These calculated values have been blurred a little, so none is exact

## wurtzite GaN in P63mc, B at a Ga site paired with a vacancy on the N site
approximate HSE06 results
binding energy evaluated at the conduction band's bottom: 0.62 eV

## Hf0.5Zr0.5O2 in hafnia's polar orthorhombic form, with Hf and Zr in alternate (001) planes, Si at a Hf site next to a Ta atom occupying a Hf site
approximate HSE06 results
+2/+1 level relative to the VBM: 1.05 eV

## β-Ga2O3, first-neighbour pair formed by Fe on the Ga sublattice and S at a site normally held by O
approximate HSE06 results
E(0/-1) − E_VBM: 3.87 eV

## hexagonal La2O3, V_O defect next to Hf substituting for La
approximate HSE06 results
position of the -2/-3 level above the VBM: 5.05 eV

## zinc-blende GaAs, Ga at a site normally held by As in the first coordination shell of a vacancy on the As sublattice
approximate HSE06 results
remark: Ga_As–v_As can rearrange into a lower defect; v_As can rearrange into a lower defect
association energy for Ga_As(-2) + v_As(+1) → Ga_As–v_As(-1): 0.43 eV

## 4H-SiC, complex of a single Ti atom replacing Si and As occupying one Si site at nearest-neighbour separation
approximate HSE06 results
association energy for As_Si(+1) + Ti_Si(-1) → As_Si–Ti_Si(0): 0.56 eV

## diamond cubic Si, first-neighbour pair formed by the Ni interstitial and Bi substituting for Si
approximate HSE06 results
binding energy (positive if they attract) (Fermi level at mid-gap): -0.32 eV

## GeO2, interstitial N atom carrying total charge -1, α-quartz
approximate r2SCAN results
migration barrier (in all three dimensions): 1.65 eV

## BN in F-43m, first-neighbour pair formed by an empty N lattice site and Mg at a site normally held by B
approximate HSE06 results
+2/+1 ionization level above the VBM: 0.54 eV

## α-quartz SiO2, Al atom occupying a Si site next to an Al atom occupying a Si site
approximate HSE06 results
transition level above valence band (+1/0): -0.13 eV

## litharge-type SnO, Sn vacancy beside Ga substituting for Sn
approximate HSE06 results
binding energy (attraction positive) for Ga_Sn(+1) + v_Sn(-2) → Ga_Sn–v_Sn(-1): 1.16 eV

## Ge in Fd-3m, N hopping via vacancies, diamond-cubic, on Ge's site, paired with a vacancy of Ge, charge -2, unpaired electrons: 1
approximate HSE06 results
remark: The search reached its limit of time before it had tried every likely hop, so a lower path is likelier than usual; r2SCAN's barrier changed by +0.30 eV from the smaller supercell to the larger, so it may not be converged in the cell's size; At the lowest form or the saddle a carrier is only weakly bound, and spreads over much of the supercell
migration barrier (in all three dimensions): 2.26 eV

## monoclinic HfO2, N on the O sublattice as a nearest neighbour of an extra Cu atom between lattice sites
approximate HSE06 results
transition level above valence band (+2/+1): 1.83 eV

## C in Fd-3m, Al_C-N_C complex
approximate HSE06 results
-1/-2 charge-state transition energy above the VBM: 5.53 eV

## monoclinic ZrO2, La on the Zr site beside La in place of one Zr atom
approximate HSE06 results
remark: the host may rearrange around La_Zr–La_Zr(+2); the host may rearrange around La_Zr(+1)
charge-conserving binding energy for La_Zr(+1) + La_Zr(+1) → La_Zr–La_Zr(+2): 1.12 eV

## rhombohedral LaAlO3, nitrogen at an oxygen site paired with a missing oxygen atom
approximate HSE06 results
E_C − ε(+2/+1): 3.68 eV